ML-DFT (r2SCAN) gives Sn3Ga4Ba2Sb (P-4m2) a (ρλ)_max (worst transport axis) of 146 ×10⁻¹⁶ Ω m².
ML-DFT (r2SCAN) predicts that Al2Pt8Mn (C2/m) has a (ρλ)_max (worst transport axis) of 22.5 ×10⁻¹⁶ Ω m².
ML-DFT (r2SCAN) gives Ti6Nb2AlV2W (P-4m2) a (ρλ)_max (worst transport axis) of 24.6 ×10⁻¹⁶ Ω m².
ML-DFT (r2SCAN) gives Fe2TaTi3 (P4/mmm) a (ρλ)_max (worst transport axis) of 29.2 ×10⁻¹⁶ Ω m².
ML-DFT (r2SCAN) predicts that EuRbSiS4 (P2_1/m) has a (ρλ)_max (worst transport axis) of 343 ×10⁻¹⁶ Ω m².
ML-r2SCAN+rVV10 predicts that Pb2RbTe2 (P4/mbm) has a (ρλ)_max (worst transport axis) of 123 ×10⁻¹⁶ Ω m².
ML-DFT (r2SCAN) predicts that Ca5Si6 (Cmmm) has a (ρλ)_max (worst transport axis) of 60 ×10⁻¹⁶ Ω m².
ML-DFT (r2SCAN) predicts that Au4NiCoHf6 (Cmmm) has a (ρλ)_max (worst transport axis) of 26.4 ×10⁻¹⁶ Ω m².